Machine-learning estimates, not calculations

ML-predicted r2SCAN gives Y migration by the interstitial mechanism in BeO in P63mc (wurtzite, charge +3) a migration barrier of 2.03 eV.